Surrogate-model predictions

Task: estimate the ML-estimated r2SCAN+rVV10 result for Pm-3m Cu3Au(110) on Fd-3m TiW(110) [bcc (110)].
Answer: interface separation energy 4.02 J/m²

Task: estimate the ML-estimated r2SCAN+rVV10 result for the BaSe(100) (Fm-3m)/Rb2TeCl6(100) (Fm-3m) interface.
Answer: interface separation energy 0.2 J/m²

Task: estimate the ML-estimated r2SCAN+rVV10 result for the W(100) (Im-3m)/MgF2(100) (P42/mnm) interface (remark: this method failed a lab check: work of separation).
Answer: interface separation energy 0.9 J/m²

Q: What does ML-estimated r2SCAN+rVV10 give for the Nb3Ge(111) (Pm-3n)/Rb2SnCl6(111) (Fm-3m) interface (remark: this method failed a lab check: work of separation)?
A: The interface separation energy is 1.71 J/m².

Q: What does ML-estimated r2SCAN+rVV10 give for Ga(010) on MoSi2(001) (molybdenum disilicide structure) (remark: this method has passed no lab check, and failed one on pairs that react)?
A: The work of interfacial separation per unit area is 2.15 J/m².

Task: estimate the ML-estimated r2SCAN+rVV10 result for the MoSi2(110) (I4/mmm)/Ga(100) (Cmce) interface.
Answer: interface separation energy 2.24 J/m²

Task: estimate the ML-estimated r2SCAN+rVV10 result for the CoGe(110) (C2/m)/InSe(0001) (P-6m2) interface (remark: this method failed a lab check: work of separation).
Answer: interface separation energy 0.72 J/m²

Q: What does ML-estimated r2SCAN+rVV10 give for the LiPd(10-10) (P-6m2)/Ag2GeS3(100) (Cmc21) interface (remark: this method failed a lab check: work of separation)?
A: The interface separation energy is 1.42 J/m².

Task: estimate the ML-estimated r2SCAN+rVV10 result for the Sm2O2S(0001) (P-3m1)/La3TaO7(110) (Cmcm) interface.
Answer: interface separation energy 1.17 J/m²

Q: What does ML-estimated r2SCAN+rVV10 give for the Li2Se(111) (Fm-3m)/Rb2PtS2(011) (Immm) interface?
A: The interface separation energy is 0.38 J/m².

Q: What does ML-estimated r2SCAN+rVV10 give for R-3m Bi3Se4(0001) on Pm-3m YbHg(111)?
A: The interface separation energy is 2.36 J/m².

Task: estimate the ML-estimated r2SCAN+rVV10 result for the Dy(10-10) (P63/mmc)/TiRu(111) (Pm-3m) interface.
Answer: interface separation energy 3.68 J/m²

Task: estimate the ML-estimated r2SCAN+rVV10 result for P63/mmc Pt2Si3(0001) on P63/mcm Zr5Al3C(10-11).
Answer: interface separation energy 3.46 J/m²

Task: estimate the ML-estimated r2SCAN+rVV10 result for the Ti3InN(111) (Pm-3m)/Ge(111) (Fd-3m) interface (remark: this method failed a lab check: work of separation).
Answer: interface separation energy 2.64 J/m²

Q: What does ML-estimated r2SCAN+rVV10 give for the La(0001) (P63/mmc)/Hf2N2S(0001) (P-3m1) interface (remark: this method failed a lab check: work of separation)?
A: The interface separation energy is 2.71 J/m².

Task: estimate the ML-estimated r2SCAN+rVV10 result for the ErMg(110) (Pm-3m)/Ti(10-11) (P63/mmc) interface.
Answer: interface separation energy 2.9 J/m²